Machine-learning estimates (not simulated directly):

Sr₃Zr₂Si(BO₃)₆ [P1̄, #2] by ML-r2SCAN meta-GGA => shear elastic modulus 60 GPa